Learned estimates of DFT results for real and hypothetical materials

Calculations on I4/mmm KrF2(101) on I-42d CuInS2(110) with ML-r2SCAN+rVV10 with HSE06 band edges yield a conduction band lineup (KrF₂ measured from CuInS₂) of 0.90 eV.
Calculations on the P4̄m2 AlInAs₂(001) [zincblende (100)]/Pm3̄m BaZrO₃(100) heterojunction with ML-r2SCAN+rVV10 with HSE06 band edges yield a conduction band lineup (AlInAs₂ measured from BaZrO₃) of -0.98 eV.
With ML-r2SCAN+rVV10 with HSE06 band edges, we obtain for P21/c SrNb2O6(010) on Pm-3m BaSnO3(110) a conduction band lineup (SrNb₂O₆ measured from BaSnO₃) of 1.79 eV.
With ML-r2SCAN+rVV10 with HSE06 band edges, we obtain for the Fd3̄m Si(100)/Pca2₁ Bi₂MoO₆(120) heterojunction a conduction band lineup (Si measured from Bi₂MoO₆) of 0.49 eV.
Calculations on F-43m HoAuSn(110) on Pnma SrTa2O6(100) with ML-r2SCAN+rVV10 with HSE06 band edges (remark: 4f levels left out) yield a conduction band lineup (HoAuSn measured from SrTa₂O₆) of -0.02 eV.
With ML-r2SCAN+rVV10 with HSE06 band edges, we obtain for the I4₁/a SrZnF₄(001)/R3̄ Te₄O₉(0001) heterojunction a conduction band lineup (SrZnF₄ measured from Te₄O₉) of 1.82 eV.
Calculations on the Pnnm FeP₂(001)/P6₃mc CuI(0001)A heterojunction with ML-r2SCAN+rVV10 with HSE06 band edges yield a conduction band lineup (FeP₂ measured from CuI) of -1.07 eV.
With ML-r2SCAN+rVV10 with HSE06 band edges, we obtain for I-42d ZnGeAs2(101) on P-1 HfZrO4(001) [baddeleyite (001)] a conduction band lineup (ZnGeAs₂ measured from HfZrO₄) of -0.78 eV.